| crystal | symmetry | system | functional | remark | result |
|---|---|---|---|---|---|
| Li₂Zr₄O₉ | P3̄c1, No. 165 | - | ML-r2SCAN | - | me* 2.1 m0 |
| NiPt2 | C2/m | - | ML-r2SCAN | - | unscreened plasma frequency 5.3 eV |
| KReO₄ | I4₁/a, No. 88 | (001)-oriented surface | ML-r2SCAN | - | IP 8.0 eV |
| Ga₃Ir on top of a-Al₂O₃ | - | - | ML-r2SCAN | a learned potential made the glass | unrelaxed interfacial separation energy per unit area 0.8 J m⁻² |
| Sr(0001)/CuAlTe₂(001) contact | - | - | ML-r2SCAN+rVV10 with HSE06 band edges | this method failed a lab check | n-type barrier height 1.2 eV |
| amorphous AsSe (atomic ratio As:Se = 29:71) | - | - | ML-r2SCAN with HSE06's shift | a learned potential made the glass; this method failed a lab check | estimated Eg (Tauc) 1.5 eV |
| Ca2PaP3 | C2/m | P on Pa's site | ML-r2SCAN+rVV10 with HSE06 band edges | further charges may be stable | E(+/0) - E_VBM 0.7 eV |
| amorphous Zn64Si25Hf11 oxide | - | - | ML-r2SCAN+rVV10 | a learned potential made the glass | ρ 5.2 g/cc |
| Ca₂V₂O₇ | C2/m, No. 12 | substitutional cobalt impurity at the calcium site | ML-r2SCAN with HSE06 band edges | further charges may be stable | E(+/0) - E_VBM 1.9 eV |
| monolayer MoTe2 on Hf(10-10) | - | - | ML-r2SCAN+rVV10 | - | unrelaxed separation energy per unit area 1.7 J m⁻² |
| TiSe₂/single-layer PbI₂ | - | - | ML-r2SCAN+rVV10 with HSE06 band edges | this method failed a lab check | n-type barrier height 1.3 eV |
| Li₂Ga₂TiGeO₈ | P222₁, No. 17 | sodium interstitial defect | an ML model of the study of a defect (r2SCAN, against HSE06's band edges, with one trapped carrier's self-interaction removed) | further charges may be stable | E_f(defect) at EF = (EV + EC)/2 for the most favorable chemical potentials 1.3 eV |
| Ca₂Pt₃AgGe₄ | P4̄m2, No. 115 | - | ML-r2SCAN | - | elastic shear modulus 27 GPa |
| amorphous HfGeTe (atomic ratio Hf:Ge:Te = 30:12:58) | - | - | ML-r2SCAN with HSE06's shift | a learned potential made the glass; this method failed a lab check | estimated Eg (Tauc) 1.4 eV |
| LiWTaO₆ | R3, No. 146 | - | ML-r2SCAN | without LO-TO splitting | highest Γ-point phonon frequency 983 1/cm |
| Ca₂Ta₃B₁₀Mo₅ | I4̄2m, No. 121 | Mo/B site exchange, charge: 0 | ML-r2SCAN | - | E_f (close antisite pair) 4.0 eV |
| amorphous In74Ge14Hf12 oxide | - | - | ML-r2SCAN+rVV10 | a learned potential made the glass | ρ 6.9 g/cc |
| USc₆C₆ | R3̄, No. 148 | - | ML-r2SCAN | - | B0 130 GPa |
| C₁₁H₁₉N₃O₃ | P1, No. 1 | - | ML-r2SCAN+rVV10 | - | me* 7 m0 |
| ZnO(0001)A on top of MgTiO₃(0001) | - | - | ML-r2SCAN+rVV10 | this method failed a lab check | work per unit area to separate the interface into two free surfaces 2.2 J m⁻² |
| LaAl₀.₇₅Ga₀.₂₅O₃/Sr₀.₅Ca₀.₅Sn₀.₂₅Ti₀.₇₅O₃ heterostructure, (001) orientation, at the in-plane lattice constant of La₀.₅Bi₀.₅ScO₃ | - | - | an ML model of a dielectric-dependent hybrid+SOC | this method failed a lab check | band offset VBM(LaAl₀.₇₅Ga₀.₂₅O₃) − VBM(Sr₀.₅Ca₀.₅Sn₀.₂₅Ti₀.₇₅O₃) 0.1 eV |
| TiNb₁₀Si₂Ag₆ | P6₃/mmc, No. 194 | - | ML-r2SCAN | - | unscreened plasma frequency 2.6 eV |
| amorphous Hf₂₁.₂Al₁₁.₇Zn₃.₆O₆₃.₅ | - | - | ML-r2SCAN | a learned potential made the glass | total dielectric constant (electronic + ionic) 16 |
| La₂V₂O₇ | Fd3̄m, No. 227 | - | ML-PBEsol+U | - | static k value 165 |
| La₃Mg₄Sc₈Si₆ | Fmm2, No. 42 | - | ML-r2SCAN | - | B0 66 GPa |
| Tm₂CaSi₂O₈ | Cm, No. 8 | (010)-oriented surface | ML-RPBE | - | CO adsorption energy (RPBE) -0.6 eV |
| LiRh₄Cd | F4̄3m, No. 216 | - | ML-r2SCAN | - | estimated energy band gap 0.0 eV |
| CsRbTe₂ | C2/c, No. 15 | - | ML-r2SCAN+rVV10 | - | estimated energy band gap 1.1 eV |
| Mg₁₂In₃Bi | P4/mmm, No. 123 | (101)-oriented surface | ML-RPBE | - | Ead of S using RPBE -1.7 eV |
| LaTiTa₃O₁₁ | C2, No. 5 | - | ML-r2SCAN | - | B0 173 GPa |
| GaTeBr | Pnnm, No. 58 | (010)-oriented surface, from the bulk band edges | ML-r2SCAN+rVV10 | - | IP 6.5 eV |
| CuC₁₀O₂N₂H₈Cr₂ | P1̄, No. 2 | - | ML-r2SCAN+rVV10 | - | estimated energy band gap 1.6 eV |